Surrogate-model predictions

[surrogate r2SCAN+rVV10] rhombohedral Zr₃O(101̄1)/hexagonal Ti₂GaN(0001) interface: separation work = 3.22 J/m2